Estimates from a network trained on simulations for known or invented materials (not calculations):

We ran ML-r2SCAN+rVV10 with HSE06 band edges on monolayer BiOI on Tl(10-10) (remark: this method failed a lab check) and found that its electron barrier is -0.5 eV.